Properties predicted by machine learning for real and hypothetical materials (not first-principles results)

With ML-r²SCAN+rVV10, we obtain for bilayer Ti₅As₂Te₄ (remark: this method failed a lab check) a separation work of 0.378 J m⁻².
Calculations on bilayer NiS with ML-r²SCAN+rVV10 (remark: this method failed a lab check) yield a separation work of 0.454 J m⁻².
With ML-r²SCAN+rVV10, we obtain for bilayer Ca3AsSe4I (remark: this method failed a lab check) a separation work of 0.259 J m⁻².
With ML-r²SCAN+rVV10, we obtain for bilayer BiCl₃ (remark: this method failed a lab check) a separation work of 0.192 J m⁻².
With ML-r²SCAN+rVV10, we obtain for bilayer Li₂Pt(OH)₆ (remark: this method failed a lab check) a separation work of 0.720 J m⁻².
Calculations on bilayer ZrBr with ML-r²SCAN+rVV10 (remark: this method failed a lab check) yield a separation work of 0.277 J m⁻².
With ML-r²SCAN+rVV10, we obtain for bilayer ZrI₂ (remark: this method failed a lab check) a separation work of 0.250 J m⁻².
With ML-r²SCAN+rVV10, we obtain for bilayer Ti₂NS₂ (remark: this method failed a lab check) a separation work of 0.354 J m⁻².